Surrogate-model predictions

Within ML-predicted r2SCAN, Cu diffusing interstitially in bixbyite Sc<sub>2</sub>O<sub>3</sub> [#206] (+2 charge state) is found to have a migration barrier of 1.08 eV. Within estimated r2SCAN, Mg diffusing interstitially in zinc-blende ZnTe [#216] (+2 charge state) is found to have a migration barrier of 0.76 eV. Within surrogate r2SCAN, W diffusing interstitially in tetragonal ZrO<sub>2</sub> [#137] (+1 charge state) is found to have a migration barrier of 2.31 eV. Within surrogate HSE06, vacancy-mediated Au diffusion on the C sublattice in 4H-SiC [#186] (-1 charge state) is found to have a migration barrier of 4.07 eV. Vacancy-mediated N diffusion on the O sublattice in α-quartz SiO<sub>2</sub> [#154] (+3 charge state) was studied in surrogate r2SCAN, where its migration barrier equals 3.25 eV. In migration by the vacancy mechanism in GeO2 [P42/mnm] (rutile, on Ge's site, paired with a vacancy of Ge, charge -5) was studied in ML-predicted r2SCAN, where its migration barrier equals 2.52 eV. Vacancy-mediated Ru diffusion on the C sublattice in diamond-cubic C [#227] (neutral) was studied in ML-predicted r2SCAN, where its migration barrier equals 8.72 eV. Sn diffusing interstitially in bulk 2H-WS<sub>2</sub> [#194] (neutral) was studied in surrogate r2SCAN, where its migration barrier equals 1.1 eV.